- Sc2Se2S [#166]: ML-r2SCAN+rVV10 hole effective mass 0.6 m_e
- K3MnO4 [#62]: ML-r2SCAN+U rigidity modulus 17 GPa